Note: every value here is a machine-learned estimate of the named method's result; none was calculated or measured. Some random noise has been added.

Note that the ML-estimated r2SCAN interface segregation energy (referenced to the dopant inside the semiconductor, negative if the best interface site attracts it) for the P-on-Si substitution at an interface site in the V3Ge/Si(110) stack (remark: an idealized interface) is -1.7 eV.
Estimated work of separation (relaxed separated slabs minus the joined interface, per unit area, with the impurity on its preferred side) for the Sn(100)/TaN(001) (rock salt structure) stack with F at a coverage of 2/3 ML between the layers (remark: this method has passed no lab check, and failed one on pairs that react) (ML-estimated r2SCAN+rVV10): 0.64 J/m2.
Estimated defect binding energy (pair and separate parts all uncharged, positive means bound) for vanadium at a site normally held by Si and Ca on the Si sublattice in adjacent positions in the silicon lattice (ML-estimated HSE06): about 3.14 eV.
Going by ML-estimated r2SCAN, the relaxed work of separation for an interface holding 6.1e14 atoms/cm² of Cl between Pt(111) and lithium niobate-type LiNbO3(11-20) (remark: not checked against measurements) should be about 0.1 J/m2.
System: an interface holding 6.1 B atoms per square nanometre between TiN(001) and B-ended aluminium diboride-type MgB2(0001) (remark: not checked against measurements); functional: ML-estimated r2SCAN; work of separation (relaxed, with the impurity staying on whichever surface gives the lower energy): 1.65 J/m².
If you need the complex binding energy (sum of the two neutral formation energies minus that of the neutral pair) for the nearest-neighbour pair of Y occupying one B site and substitutional Bi on the N site in cubic BN, ML-estimated HSE06 gives about -0.5 eV.
This section concerns a defect pair in SiGe (F-43m) with one Na atom in an interstitial position next to the Sb_Ge substitutional defect, whose pair stabilization energy (energy saved by combining two neutral defects into a neutral complex) in ML-estimated HSE06 is about 0.2 eV.
Based on ML-estimated HSE06, the neutral-state binding energy for a complex of a single Au atom replacing Mo and Hf at a site normally held by Mo at nearest-neighbour separation in monolayer MoSe2 is estimated at about 0.96 eV.
If you need the pair binding energy for P occupying one Si site paired with H on the Ge sublattice at nearest-neighbour distance in SiGe (remark: all defects neutral), ML-estimated HSE06 gives 1.7 eV.
System: V-ended V2AlC(0001) (211 MAX structure) covered first with 5.2e14 atoms/cm² of O and then with Sn(100) (remark: not checked against measurements); functional: ML-estimated r2SCAN; work of separation: 1.4 J/m2.
As for TiB2 on Si(111) with As occupying one Si site at the interface (remark: an idealized interface), the segregation energy (energy change on moving the dopant from inside the semiconductor to its most stable interface site) with ML-estimated r2SCAN comes out at -0.62 eV.
This section concerns an interface between amorphous Tm0.9Zn0.1O1.45 and Ge(001) containing the Au_i defect (remark: an idealized interface; a learned potential made the glass), whose segregation energy per dopant atom in ML-estimated r2SCAN is -3.17 eV.
